Output of a DFT surrogate for materials that may not exist (not simulated directly)

Sr2HfO4 (space group Pbam), (010) surface plane, from the bulk band edges by ML-HSE06 => ionization potential 4.95 eV
NaSr2BiTeO7 (space group Pmc21) by ML-r²SCAN => static dielectric constant ε_0 18.3
tungsten diboride/aluminum phosphide (001) Schottky contact by ML-r²SCAN => energy per unit interface area 1.75 J m-2
NaCaP3O9 (space group P-1), O migration by the interstitial mechanism, charge: -2, path: the easiest by ML-HSE06 on a learned potential's paths => activation barrier for hopping 0.81 eV